{"formula": "Sn2Cu3Sr", "sg": "C2/m", "xc": "ML-r2SCAN", "absorptive part of the interband relative permittivity at 2 eV": 13.2}
{"formula": "YCrIr", "sg": "P21/c", "xc": "ML-r2SCAN", "absorptive part of the interband relative permittivity at 2 eV": 21.0}